# ML estimates for real and hypothetical materials

RbGaSe2 (No. 15) was studied in ML-GW (G₀W₀@r2SCAN), where its predicted E_gap equals 3.99 eV. Within ML-r2SCAN, Y on ZnS(001) is found to have an areal energy density of the interface of -4.04 J/m^2. Within ML-HSE06, Tl2PdBr6 (No. 225) is found to have a predicted E_gap of 1.21 eV. a (021)-oriented Ca2ScNb9C10 surface (No. 47) was studied in ML-r2SCAN, where its WF equals 3.30 eV. Lu3ScCd2Fe18Sn18 (No. 8) was studied in ML-PBEsol+SOC, where its electron-phonon resistivity at 300 K equals 119 micro-ohm cm. monolayer MoTe2 on Mo(111) was studied in ML-r2SCAN+rVV10 with HSE06 band edges (remark: this method failed a lab check), where its barrier height ΦBn equals 0.63 eV. Mg vacancy diffusion in Mg2ZrO4 (No. 12) (ion charge: 2, path: the easiest) was studied in ML-HSE06 on a learned potential's paths, where its migration barrier equals 0.86 eV. V3O7 (trivanadium heptaoxide) (No. 92) was studied in ML-r2SCANh, where its static dielectric constant ε0 equals 17.6. Within ML-r2SCAN+rVV10, the (010) surface of ZnCd2Si3Ag6S12 (C2) is found to have a valence band maximum below the vacuum level of 5.89 eV. Within ML-RPBE, a (411)-oriented Ti4Fe3Co surface (No. 229) is found to have a RPBE-calculated adsorption energy E_ads for OH of -1.79 eV. Within ML-r2SCAN, PrNi2Sb2 (No. 187) is found to have a bulk modulus B of 103 GPa. Within ML-r2SCAN+rVV10, a (041)-oriented Co2RuN3 surface (No. 15) is found to have a surface energy σ of 1.66 J/m^2.